At the ML-r2SCAN meta-GGA level, a neutral C vacancy in ScCo2RhC (space group P4/mmm) (C-rich) shows a formation enthalpy of 0.18 eV.
At the ML-r2SCANh level, the point defect V_S^0 in Mg15PoS14 (space group Immm) (S-rich) shows a formation enthalpy of 4.73 eV.
At the ML-r2SCAN meta-GGA level, the point defect V_N^0 in K7Hf14Si3N25 (space group P63/mmc) (N-rich) shows a formation enthalpy of 2.94 eV.
According to ML-r2SCAN meta-GGA, the point defect V_Gd^0 in orthorhombic Gd2TiO5 (Gd-rich) has a formation enthalpy of 13.89 eV.
According to ML-r2SCAN+rVV10, the point defect V_Ga^0 in Ga8O7Br8 (space group P-4m2) (Ga-rich) has a formation enthalpy of 1.77 eV.
According to ML-r2SCAN meta-GGA, a neutral N vacancy in Zr24OsTa7N48 (space group Cm) (N-rich) has a formation enthalpy of -0.35 eV.
At the ML-GGA-PBEsol level, the point defect V_Si^0 in La2Ho4Ga6Si3 (space group C2/m) (Si-rich) shows a formation enthalpy of 2.26 eV.
According to ML-r2SCAN meta-GGA, the point defect V_Cu^0 in Cu2ZnGeTeS3 (space group Cm) (Cu-rich) has a formation enthalpy of 0.25 eV.